According to ML-r2SCAN and HSE06, Ba3 Hf1 O24 P6 Zr2 in P4̄, #81 has a high-frequency relative permittivity of 2.86.
At the ML-HSE06 + spin-orbit coupling level, the Ga₀.₅₆₂₅Al₀.₄₃₇₅N–Al₀.₇₅In₀.₂₅N heterointerface, (101̄0) orientation, at the in-plane lattice constant of AlN (remark: this method failed a lab check) shows a band offset VBM(Al₀.₄₃₇₅Ga₀.₅₆₂₅N) − VBM(In₀.₂₅Al₀.₇₅N) of -0.21 eV.
At the ML-r2SCAN with HSE06 band edges level, Rh2Sn on ZnO(10-10) (remark: this method failed a lab check) shows an n-SBH of 0.16 eV.
According to ML-DFT-r2SCAN, Ir₃Hf/amorphous HfO₂, interfacial oxygen 7 nm⁻² (remark: a learned potential made the glass) has an unrelaxed W_sep of 3.67 J m⁻².
At the ML-DFT-r2SCAN level, Ba5 N5 P1 in C2/m, #12 shows a compression modulus of 45.3 GPa.
At the ML-r2SCAN+U level, Ca1 Cu1 O4 Sr1 Zn1 in C2/m, #12 shows a shear modulus of 52 GPa.
According to ML-r2SCAN+rVV10, NbP(101)/Ga₄GeO₈(001) (remark: this method failed a lab check) has a work of separation of 1.89 J m⁻².
At the ML-r2SCAN+rVV10 level, Ba1 I12 K4 Rb4 Sr1 in P2₁/c, #14 shows a hole effective mass of 5.0 m0.
According to ML-r2SCAN+rVV10, Mn₂As₂S₅ (2L) (remark: this method failed a lab check) has a work of separation of 0.321 J m⁻².
According to ML-DFT-r2SCAN, NiInTiS3 in P21/m has a compression modulus of 38.4 GPa.
According to ML-DFT-HSE06, Ba1 Cd2 O13 Te3 Ti1 in P2₁/m, #11 (remark: without LO-TO splitting) has a highest Γ-point phonon frequency of 812 cm^-1.
According to ML-DFT-r2SCAN, amorphous Hf70Mg15Ti10Si5 oxide (remark: a learned potential made the glass) has a static k value of 18.1.